Machine-learning estimates, not calculations

When Th$_{2}$N$_{2}$Te(101) on SrMg$_{2}$Sb$_{2}$(0001) is calculated with ML-r²SCAN+rVV10, the work per unit area to separate the interface into two free surfaces is 0.89 J/m².
When Na$_{2}$S$_{5}$(110) on ZnSe(110) is calculated with ML-r²SCAN+rVV10, the work per unit area to separate the interface into two free surfaces is 0.35 J/m².
When Ru$_{2}$Si(100) on ZrSi$_{2}$(021) is calculated with ML-r²SCAN+rVV10, the work per unit area to separate the interface into two free surfaces is 4.6 J/m².
When AuSn$_{4}$(010) on GeS(100) is calculated with ML-r²SCAN+rVV10 (remark: this method failed a lab check: work of separation), the work per unit area to separate the interface into two free surfaces is 0.43 J/m².
When TaB(001) on HoRh(111) is calculated with ML-r²SCAN+rVV10, the work per unit area to separate the interface into two free surfaces is 4.14 J/m².
We ran ML-r²SCAN+rVV10 on DyH$_{2}$(111) on ZrB$_{2}$(10$\bar{1}$1) and found that its work per unit area to separate the interface into two free surfaces is 2.17 J/m².
When IrO$_{2}$(101) on Ca$_{2}$Sn(100) is calculated with ML-r²SCAN+rVV10 (remark: this method failed a lab check: work of separation), the work per unit area to separate the interface into two free surfaces is 2.36 J/m².
When MgO(100) on Sr$_{4}$As$_{2}$O(001) is calculated with ML-r²SCAN+rVV10, the work per unit area to separate the interface into two free surfaces is 0.56 J/m².